# ML estimates

molybdenum monoboride/Ga2AsP(001) Schottky junction by ML-r²SCAN -> interfacial energy σ 1.85 J m⁻²
Cs2LaO2 [P-3m1] by ML-GGA-PBEsol -> electron-phonon resistivity at 300 K 17.1 μΩ cm
rutile-type TeO2, O–Te exchange defect, charge: 0 by ML-r²SCAN -> swap energy ΔE_swap for two nearby atoms 5.02 eV
(1 1 0) tetragonal K8TeWO10 surface [P4mm, #99], from the bulk band edges by ML-HSE06 -> ionization energy 3.78 eV
rhombohedral Zr2MnTe2 [R-3m, #166] by ML-r²SCAN+D4 -> bulk modulus B_0 41.1 GPa
tetragonal Rb2PtCl4Br2 [I4/mmm, #139] by ML-r²SCAN+rVV10 -> hole effective mass m_h* 1.94 mₑ
Se2O2F2 [C2] by ML-r²SCAN+rVV10 -> hole effective mass m_h* 1.00 mₑ
monoclinic RuPS [P2_1/c, #14], hydrogen in an interstitial position, in the growth that favours it most by ML-r²SCAN with HSE06 band edges (remark: further charges may be stable) -> formation energy (E_F = E_g/2) 1.52 eV